Rough figures, taken from calculations and perturbed at random

monoclinic HfO2 (P21/c, no. 14), hafnium-site zirconium complexed with hafnium-site tin (ZrHf–SnHf) / approximate DFT-HSE06 / binding energy (positive if they attract) (Sn_Hf(-2) + Zr_Hf(0) → Sn_Hf–Zr_Hf(-2)): -0.11 eV
Si, silicon self-interstitial complexed with substitutional indium (Si_{i}–In_{Si}) / approximate DFT-HSE06 (remark: at or just beyond a band edge in HSE06) / transition level above valence band (0/-1): 1.51 eV
4H-SiC, fluorine in an interstitial position complexed with silicon-site gallium (F_{i}–Ga_{Si}) / approximate DFT-HSE06 (remark: at or just beyond a band edge in HSE06) / transition level above valence band (+1/0): -0.03 eV